Machine-learning estimates, not calculations

zinc-blende ZnSe [F-43m], chromium hopping between interstitial positions, q=+1 by ML-estimated DFT (r2SCAN) → migration barrier 0.56 eV
rhombohedral lithium metatantalate [R3c], silicon hopping between interstitial positions, q=+4 by surrogate DFT (r2SCAN) → migration barrier 2.45 eV
wurtzite zinc monoxide [P6_3mc], titanium hopping between interstitial positions, q=+2 by ML-predicted hybrid DFT (HSE06) → migration barrier 1.15 eV
zinc-blende aluminium arsenide [F-43m], v_{As}-mediated C_{As} diffusion, q=-2 by surrogate DFT (r2SCAN) → migration barrier 2.59 eV
Au [Fm-3m], vanadium migration by the vacancy mechanism, fcc, on Au's site, paired with a vacancy of Au by surrogate DFT (r2SCAN) → migration barrier 0.71 eV
zinc-blende gallium(III) antimonide [F-43m], ruthenium hopping between interstitial positions, q=+4 by ML-hybrid DFT (HSE06) → migration barrier 1.55 eV
TiC [Fm-3m], Au migration by the vacancy mechanism, rock-salt, on C's site, paired with a vacancy of C by ML-DFT (r2SCAN) → migration barrier 4.59 eV
bixbyite scandium sesquioxide [Ia-3], tantalum hopping between interstitial positions, q=+2 by surrogate DFT (r2SCAN) → migration barrier 2.33 eV
InP [F-43m], Cl migration by the vacancy mechanism, zinc-blende, on P's site, paired with a vacancy of P, charge -1 by surrogate DFT (r2SCAN) → migration barrier 2.23 eV
rock-salt magnesium monoxide [Fm-3m], chlorine hopping between interstitial positions, q=-1 by surrogate hybrid DFT (HSE06) → migration barrier 1.54 eV
rhombohedral yttrium oxide fluoride [R-3m], iodine hopping between interstitial positions, q=+3 by ML-DFT (r2SCAN) → migration barrier 2 eV
zinc-blende cadmium(II) telluride [F-43m], silicon hopping between interstitial positions, q=0 by ML-estimated DFT (r2SCAN) → migration barrier 0.55 eV